Task: estimate the ML-r2SCAN+rVV10 with HSE06 band edges result for Ta(110) on top of Al₂SiO₅(001).
Answer: n-type Schottky barrier height 3.04 eV

Q: What does ML-r2SCAN+rVV10 with HSE06 band edges give for Pb(111) on top of LiCl(001)?
A: The n-type Schottky barrier height is 3.66 eV.

Task: estimate the ML-r2SCAN+rVV10 with HSE06 band edges result for Ni(001) on top of SrMoO₄(112).
Answer: n-type Schottky barrier height 0.99 eV

Q: What does ML-r2SCAN+rVV10 with HSE06 band edges give for Ag(111) on top of Sr₂TiO₄(001)?
A: The n-type Schottky barrier height is 1.42 eV.

Task: estimate the ML-r2SCAN+rVV10 with HSE06 band edges result for Os(0001) on top of SnO(001).
Answer: n-type Schottky barrier height -0.11 eV

Task: estimate the ML-r2SCAN+rVV10 with HSE06 band edges result for W(110) on top of Ti-terminated PbTiO₃(100).
Answer: n-type Schottky barrier height 0.41 eV

Task: estimate the ML-r2SCAN+rVV10 with HSE06 band edges result for Al(001) on top of LaAlO₃(112̄0).
Answer: n-type Schottky barrier height 1.05 eV

Task: estimate the ML-r2SCAN+rVV10 with HSE06 band edges result for Ni(001) on LaScO3(100) (orthorhombic perovskite structure).
Answer: n-type Schottky barrier height 2.27 eV